# Learned estimates of DFT results for real and hypothetical materials (not simulated directly)

At the ML-r2SCAN+rVV10 level, amorphous Ba86C14 oxide (remark: a learned potential made the glass) shows a ρ of 5.4 g/cc. At the ML-r2SCAN+U+rVV10 level, CoO(OH)·H2O in P2_1/c shows an elastic shear modulus of 42 GPa. According to ML-HSE06 + SOC, MgO/Al0.6875Ga0.3125N on GaN(10−10) (remark: this method failed a lab check) has a CBO (second layer − the first layer) of -0.2 eV. According to ML-DFT (r2SCAN), a (112) slab of Zn2Zr4O in I4/mmm has a surface energy per unit area of 1.6 J/m². According to ML-r2SCAN+rVV10 with HSE06 band edges, the Ir(001)/rock salt-type BaO(110) interface has a Schottky barrier to the conduction band of 1.0 eV. At the ML-DFT (r2SCAN) level, Ca2Ti2O5Se2 in C2/m shows an effective mass of holes of 0.9 m_0. According to ML-DFT (r2SCAN), a (10-10) slab of NbAs2 in P6_222 has an electron work function of 4.6 eV. According to ML-hybrid DFT (HSE06), Sb substituting for Ge (SbGe) in ZnAg2GeS4 in I-4 (remark: further charges may be stable) has a (+/0) CTL above the VBM of 1.3 eV. At the ML-r2SCAN+rVV10 level, monolayer ZrS3 on graphite shows an unrelaxed work of adhesion of 0.3 J/m². At the ML model of a dielectric-dependent hybrid + SOC level, YScO3/NaNbO3 on BaTiO3(001) (remark: this method failed a lab check) shows a VBO (first layer − the second layer) of -0.1 eV. At the ML-DFT (r2SCAN) level, HfSc17B36 in R-3m shows a free-carrier plasma frequency of 3.7 eV. According to ML-r2SCAN+rVV10 with HSE06 band edges, a missing Al atom (VAl) in AlAgP2Se6 in P-31c (in the growth that favours it most) (remark: further charges may be stable) has a defect formation energy with E_F halfway between the VBM and CBM of 0.5 eV. At the ML-RPBE level, a (001) slab of BiBe4Mn7 in P4/nmm shows a DFT-RPBE adsorption energy E_ads of S of -0.5 eV. At the ML-DFT (r2SCAN) level, the (201) surface of BiMgO3 in Pnma shows a r²SCAN adsorption energy of CO of -0.8 eV. At the ML-hybrid DFT (HSE06) level, CoCl2·F2Te in Pna2_1 shows an ε_∞ of 3.4. At the ML-r2SCAN+U level, Zn3Mn7Ca7O23 in Cmc2_1 (remark: without LO-TO splitting) shows a highest-frequency Γ mode without LO–TO splitting of 723 1/cm. According to ML-DFT (r2SCAN), amorphous Si50Ta30Al20 oxide (remark: a learned potential made the glass) has a formation energy per atom (ΔE_f) of -2.9 eV atom⁻¹. At the ML-r2SCAN+rVV10 level, R-3c NdAlO3(11-20) on Pm-3m CuAu3(110) (remark: this method failed a lab check) shows a work of separation of 1.3 J/m². At the ML-r2SCAN+rVV10 level, amorphous Y35Zr31Hf21Si13 oxynitride with 85% N (remark: a learned potential made the glass) shows an E of 141 GPa. At the ML-r2SCAN+rVV10 with HSE06 band edges level, the TiN(110)/1L-SnS2 junction (remark: this method failed a lab check) shows a Schottky barrier to the conduction band of 0.4 eV. At the ML-r2SCAN+rVV10 level, SnAgInGeS4 in C2 shows a predicted energy gap of 1.2 eV. At the ML-r2SCAN+rVV10 level, La8MoNb3Na3 in P6_3/mmc shows a formation enthalpy of 0.1 eV atom⁻¹. At the ML-hybrid DFT (HSE06) level, PtRe7CaSr7C16 in P4/mmm shows a predicted energy gap of 0.0 eV. At the ML-r2SCAN+D3 level, a-Si2Te3 (remark: a learned potential made the glass) shows a formation energy per atom (ΔE_f) of 0.0 eV atom⁻¹.